Surrogate-model predictions

SrPd<sub>2</sub> (100) on a Fe<sub>3</sub>Al (100) substrate by ML-r2SCAN+rVV10 => work of separation per unit area 3.15 J m⁻²
NiTe<sub>2</sub> (0001) on a Hf (10-10) substrate by ML-r2SCAN+rVV10 => work of separation per unit area 2.46 J m⁻²
Fm-3m LiBr(110) on P-3m1 BaMg2P2(0001) by ML-r2SCAN+rVV10 => work of separation per unit area 0.45 J m⁻²
LuRh<sub>2</sub> (110) on a Nb<sub>3</sub>B<sub>2</sub> (110) substrate by ML-r2SCAN+rVV10 => work of separation per unit area 4.78 J m⁻²
Er (0001) on a LaCuOSe (101) substrate by ML-r2SCAN+rVV10 (remark: this method failed a lab check: work of separation) => work of separation per unit area 2.2 J m⁻²
Cu<sub>2</sub>GeTe<sub>3</sub> (121) on a TaO<sub>2</sub> (100) substrate by ML-r2SCAN+rVV10 => work of separation per unit area 0.92 J m⁻²
BaPd (010) on a RuO<sub>2</sub> (110) substrate by ML-r2SCAN+rVV10 => work of separation per unit area 2.26 J m⁻²
WSi<sub>2</sub> (101) on a KSmS<sub>2</sub> (0001) substrate by ML-r2SCAN+rVV10 (remark: this method failed a lab check: work of separation) => work of separation per unit area 0.3 J m⁻²